compound, theory, remark, ideal work of separation [J/m2]
bilayer BiGeS, ML-r²SCAN+rVV10, this method failed a lab check, 0.317
bilayer of Nb2AgTe4, ML-r²SCAN+rVV10, this method failed a lab check, 0.449
bilayer of Bi2Te2S, ML-r²SCAN+rVV10, this method failed a lab check, 0.289
bilayer NaReO2F4, ML-r²SCAN+rVV10, this method failed a lab check, 0.296